crystal; symmetry; system; functional; remark; result
PbTi0.5Sn0.5O3/NaSbO3 interface, pseudomorphic on CaHf0.5Sn0.5O3(001); -; -; an ML model of a dielectric-dependent hybrid+SOC; this method failed a lab check; barrier height for electrons going from the first layer to the second layer -1.63 eV
Ga3Sr3Ge2SbO14; P321, No. 150; -; ML-r2SCAN meta-GGA; -; bulk modulus B 103 GPa
SrTi0.25Hf0.75O3/SrHfO3 interface, pseudomorphic on PrScO3(001); -; -; an ML model of a dielectric-dependent hybrid+SOC; this method failed a lab check; barrier height for electrons going from the first layer to the second layer 1.24 eV
VPd3 contact to AlAs(001); -; -; ML-r2SCAN meta-GGA; -; interfacial energy 0.21 J m-2
BiAs3O9 (11-26); R-3, No. 148; -; ML-r2SCAN meta-GGA; -; VBM depth below vacuum 7.36 eV
BaCa2Si3O9; P-1; As on Si's site; ML-r²SCAN with HSE06 band edges; further charges may be stable; (0/-1) thermodynamic transition level above the valence band edge 3.65 eV
NaVO5As; P21/c, No. 14; -; ML-HSE06 hybrid DFT; -; high-frequency relative permittivity 3.60
Hg9ZnCs6Se13; I-42d, No. 122; -; ML-HSE06 hybrid DFT; -; predicted band gap 1.59 eV
In(101)/single-layer InSe junction; -; -; ML-r²SCAN+rVV10; -; work per unit area to rigidly separate the interface 0.35 J m-2
trigonal MgI2(0001)/monoclinic ZrO2(11-1); -; -; ML-r²SCAN+rVV10; this method failed a lab check; work of separation per unit area 0.28 J m-2
Ni9Ga3La11; Pmma, No. 51; -; ML-r2SCAN meta-GGA; -; enthalpy of formation -0.39 eV per atom
Os(0001) on SrF2(110) (fluorite structure); -; -; ML-r²SCAN+rVV10 with HSE06 band edges; -; electron injection barrier 4.16 eV
MoNi2Zn2KF18; P-1, No. 2; -; ML-r²SCAN+U; -; enthalpy of formation -2.34 eV per atom
Sr-doped Ir at 650 K; -; -; ML-r2SCAN meta-GGA; -; grain-boundary segregation free energy ΔG_seg -2.28 eV
ZrO2 covered by Sb3Ti; -; -; ML-r2SCAN meta-GGA; "a learned potential made the glass; this method failed a lab check"; effective work function (EWF) 4.30 eV
InTi3C2Sb; P63/mmc, No. 194; -; ML-GGA-PBEsol; -; bulk modulus B 136 GPa